Neither calculated nor measured, every value below is a machine-learned model's estimate of what the named method would find. Some random noise has been added.

Our ML-estimated HSE06 estimate of the binding energy of the added interstitial for the defect in germanium made by adding a single N interstitial to the P3V cluster (remark: all defects neutral) is 2.4 eV.
For the nearest-neighbour configuration of one F atom in place of a host Ge atom and Se at a site normally held by Ge in germanium, the neutral-pair binding energy (positive when the pair is more stable than its separate neutral parts) at the ML-estimated HSE06 level of theory is 1.8 eV.
Method: ML-estimated HSE06; property: trap binding energy (last interstitial only, all species neutral, positive if trapped); structure: the vacancy-centred Ge3V cluster in Si (Fd-3m) with B at an interstitial site attached; value: 7.1 eV.
[ML-estimated HSE06] The pair binding energy for a complex of an extra W atom between lattice sites and one Ag atom in place of a host Ge atom at nearest-neighbour separation in Ge (remark: all defects neutral) is 1.6 eV.
Checked the ML-estimated HSE06 pair binding energy (neutral charge states, negative if unbound) for the nearest-neighbour pair of Au occupying one Ge site and Pt on the Si sublattice in SiGe and got about 0.6 eV.
Density functional theory with ML-estimated HSE06 puts the neutral-state binding energy for one Ta atom in place of a host Si atom with one Na atom in an interstitial position as its nearest neighbour in SiGe, ordered as zinc blende (the real alloy is random) at 0.8 eV.
The entry for the complex formed when interstitial Cu joins a cluster of four S substituted next to a vacancy in silicon (remark: all defects neutral) records the ML-estimated HSE06 incremental interstitial binding energy as 0.86 eV.
Evaluating the pair binding energy (energy of the isolated neutral defects minus that of the neutral pair) for a complex of one Nb atom in an interstitial position and substitutional Y at nearest-neighbour separation in Si with ML-estimated HSE06 gives 2.18 eV.
Checked the ML-estimated HSE06 total binding energy (neutral cluster relative to all its separate neutral parts, positive if bound) for a vacancy whose nearest neighbours include two Mg and one S in silicon and got about 6.6 eV.
Here the interstitial trapping energy for an extra Ti atom between lattice sites trapped by a monovacancy with one Mg substituted in its first shell in silicon (remark: all defects neutral) is given by ML-estimated HSE06 as 2.3 eV.
Evaluating the capture energy (drop in energy on adding one neutral interstitial to the neutral cluster) for silicon containing the S_i defect attached to a cluster of one Sn substituted next to a vacancy with ML-estimated HSE06 gives 4.3 eV.
For the first-neighbour pair formed by a single Au interstitial and one Cl atom in an interstitial position in silicon, the pair dissociation energy (energy needed to split the neutral pair into isolated neutral defects) expected from ML-estimated HSE06 is about 1.21 eV.
ML-estimated HSE06 incremental interstitial binding energy for the defect in germanium made by adding an interstitial N atom to the dopant-decorated vacancy N3V (remark: all defects neutral): 1.8 eV.
